Machine-learning estimates, not calculations

At the surrogate HSE06 level, Mo on Hf's site next to Y on Hf's site in monoclinic HfO2 [P21/c] shows an E_bind for neutral defects (positive means attraction) of 3.08 eV.